K3RbNb4Cu8Te16 (P2_1/c)
functional: ML-r2SCAN+rVV10
electron effective mass m*: 2.20 m₀

KNa4Mg2Ge2I7Br10 (P1), (11-1) surface
functional: ML-r2SCAN+rVV10
surface formation energy: 0.18 J/m2

HfMgZnBiPt2 (I-42d)
functional: ML-r2SCAN meta-GGA
predicted band-gap energy: 0.00 eV

Pd(111) on MgSiN2(100) (β-NaFeO2 structure)
functional: ML-r2SCAN+rVV10 with HSE06 band edges
n-type Schottky barrier height: 3.62 eV

tetragonal LuVO4(110)/cubic GaAs(110) stack
functional: ML-r2SCAN+rVV10
remark: this method failed a lab check
work of separation: 0.57 J/m2

KNdTiO4 (P4/nmm), at 300 K
functional: ML-r2SCAN meta-GGA
isotopically pure κph: 4.4 W/mK

a-Ge12Se55Te33
functional: ML-r2SCAN+rVV10
remark: a learned potential made the glass
formation energy E_f: 0.00 eV per atom

β-Al0.75In0.5Ga0.75O3/β-Ga1.75In0.25O3 interface, coherently strained to (010)-oriented β-AlGaO3
functional: an ML model of a dielectric-dependent hybrid + spin-orbit coupling
remark: this method failed a lab check
electron barrier from the first layer into the second layer: -0.16 eV

Al0.0625Ga0.9375As0.4375Sb0.5625/MgS0.625Te0.375 on GaSb(001)
functional: ML-HSE06 + spin-orbit coupling
remark: this method failed a lab check
electron barrier from the first layer into the second layer: 0.87 eV

KMg4(AsO4)3 (P1)
functional: ML-r2SCAN meta-GGA
hole effective mass: 12.3 m₀

two-layer Ag3TeO3(OH) slab
functional: ML-r2SCAN+rVV10
remark: this method failed a lab check
work of separation: 0.450 J/m2

ordered Mg0.25Zn0.75O (P6_3mc), temperature: 300
functional: ML-r2SCAN meta-GGA
κL (avg., isotopically pure, 300 K, r2SCAN-BTE): 33 W/mK

Tl(0001) contact to single-layer MoSSe (S side down)
functional: ML-r2SCAN+rVV10 with HSE06 band edges
remark: this method failed a lab check
n-type Schottky barrier height: 0.17 eV

CuInS2 (Pnma), (011) surface
functional: ML-r2SCAN meta-GGA
surface formation energy: 0.44 J/m2

ordered Hf0.125Ti0.875Se (Fm-3m), Se vacancy (V_Se) diffusion, path: the easiest
functional: ML-r2SCAN on a learned potential's paths
E_mig: 1.70 eV

ordered Sr2.5Ca0.5Sb2 (C2/m), V_Sb defect, in the growth that favours it most
functional: ML-r2SCAN+rVV10 with HSE06 band edges
remark: further charges may be stable
formation energy with the Fermi level at midgap: 0.65 eV

a-Sb72Te9S10Se9
functional: ML-r2SCAN+rVV10
remark: a learned potential made the glass
modulus of elasticity in tension: 27.2 GPa

KNbO3/PbTi0.5Zr0.5O3 interface, coherently strained to (001)-oriented LaAl0.5Lu0.5O3
functional: an ML model of a dielectric-dependent hybrid + spin-orbit coupling
remark: this method failed a lab check
hole barrier from the first layer into the second layer: -0.85 eV

P21/c HfO2(10-1) on F-43m AlP(110)
functional: ML-r2SCAN+rVV10
remark: this method failed a lab check
work of separation: 1.50 J/m2

ZnNiPt2O6 (Cmmm)
functional: ML-r2SCAN+U
hole effective mass: 1.59 m₀

Y3GeTe2 (I4/mmm)
functional: ML-r2SCAN meta-GGA
shear modulus: 39.6 GPa

BiYO3/KTaO3 interface, coherently strained to (001)-oriented SrTiO3
functional: an ML model of a dielectric-dependent hybrid + spin-orbit coupling
remark: this method failed a lab check
hole barrier from the first layer into the second layer: 1.29 eV

LiCa3Cr6Cu2 (C2/m)
functional: ML-r2SCAN meta-GGA
formation energy from the elements: 0.14 eV per atom

a-Si0.52Na0.48O0.44N0.56
functional: ML-r2SCAN+rVV10
remark: a learned potential made the glass
modulus of elasticity in tension: 91 GPa